Machine-learning estimates (not calculations).

ML-r2SCAN with HSE06 band edges predicts that S on the Ga site in trigonal silver gallium disulfide (space group P3m1) (Δμ at the growth limit of lowest defect ΔHf) (remark: further charges may be stable) has an energy of formation for net charge +1 with the electron chemical potential at the VBM of 1.35 eV. ML-r2SCAN+rVV10 shifted to the HSE06 gap gives RbLiH2Br4 (space group I222) a real part of the refractive index for E ∥ c at 589 nm of 1.68. ML-r2SCAN predicts that hexagonal AuTm2Li (space group P6222) has a volume of 23.0 Å^3/atom. ML-r2SCAN predicts that monoclinic CrGdOSe2 (space group C2/m) has an atomization energy per atom of 5.17 eV atom⁻¹. ML-r2SCAN predicts that hexagonal YGe3N5 (space group P63/m) has a magnetization M of 0.000 μ_B/atom. ML-r2SCAN predicts that fergusonite neodymium orthoniobate has a largest gap in the phonon spectrum of 79 cm^-1. ML-r2SCAN+rVV10 predicts that monoclinic Zn2Ba3As4 (space group C2/m) has an intensity reflection coefficient at 650 nm of 35.5 %. ML-r2SCAN shifted to the HSE06 gap predicts that orthorhombic Fr2TeO4 (space group Ama2) has a refractive index in the long-wavelength limit of 1.70. ML-r2SCAN gives orthorhombic Al4NiRhY2 (space group Amm2) an intensity reflection coefficient at 633 nm of 54.6 %. ML-r2SCAN shifted to the HSE06 gap gives K2Cr2PuSe6 (space group C2/m) a maximum theoretical PV efficiency for a 0.5-micrometer-thick absorber (direct absorption only) of 23.5 %. ML-r2SCAN predicts that orthorhombic PbAlK2 (space group Cmcm) has a ΔHf (incl. SOC) of -0.18 eV atom⁻¹. ML-r2SCAN predicts that orthorhombic Ni2LaBaGe4 (space group Amm2) has a calculated density of 6.99 g/cm3. ML-r2SCAN predicts that monoclinic Cr2AgSrO8 (space group C2/c) has a logarithmic derivative of the magnetic moment with respect to volume of 0.01. ML-r2SCAN predicts that trigonal Sr2AgGe2Au (space group P31m) has a ħω_p (max) of 4.09 eV. ML-r2SCAN predicts that CoTh5Se4 (space group I4/m) has a phonon free energy at 50 K of 21.1 meV per atom. ML-r2SCAN predicts that Nb3MoCo2 (space group R-3m) has a K/μ of 2.63. ML-r2SCAN predicts that rhombohedral Al7Pt2Y2Ca (space group R-3m) has a shear-wave speed cs of 3.36 km s⁻¹. ML-r2SCAN predicts that Zn3Tc2GeO8 (space group Aem2) has a volume of 11.1 Å^3/atom. ML-HSE06+SOC predicts that the interface of AlAs1−xPx (x = 0.5) with AlAs1−xPx (x = 0.75) (substrate: GaP(001)) has an estimated bandgap of AlAs0.5P0.5 of 1.84 eV. ML-r2SCAN gives V2Al (space group Fmmm) an imaginary dielectric function ε2 (interband only) at 2 eV of 24.4. ML-r2SCAN predicts that monoclinic Ni3BaSe4 (space group C2/m) has a hole effective mass along the c axis of 1.25 m_e. ML-r2SCAN gives tetragonal V4AgO5 (space group I4/m) a magnetisation μ0M of 0.003 T. ML-r2SCAN gives tetragonal Ga4Ti2Ho (space group I4/mmm) a stiffness coefficient c12 of 90 GPa. ML-r2SCAN gives orthorhombic IrRhZr2 (space group Amm2) an imaginary dielectric function ε2 (interband only) at 5 eV of 13.3. ML-r2SCAN predicts that rhombohedral Fe2Mn2WTiSi2 (space group R3m) has a figure of merit ρλ along the optimal transport axis of 209 ×10⁻¹⁶ Ω m². ML-r2SCAN gives hexagonal GaAuSr (space group P-62m) an elastic modulus of 55 GPa. ML-r2SCAN predicts that MgCu3Ga2 (space group Cmmm) has a stiffness coefficient c11 of 166 GPa. ML-r2SCAN+rVV10 predicts that KErS2(10-14) grown on RbErO2(0001) has a shortest interfacial contact distance of 3.54 angstrom. ML-r2SCAN gives monoclinic Gd2Te4O11 (space group C2/c) a magnetization M of 0.000 μ_B/atom. ML-r2SCAN gives monoclinic Zn2Ca2Sb (space group C2/c) a figure of merit ρλ along the optimal transport axis of 22.7 ×10⁻¹⁶ Ω m². ML-r2SCAN predicts that tetragonal GaRhNiLaAs (space group P4/nmm) has a stiffness coefficient c66 of 44.9 GPa. ML-r2SCAN gives orthorhombic Pt2Fe3Sc (space group Cmmm) an intensity reflection coefficient at 550 nm of 57.6 %.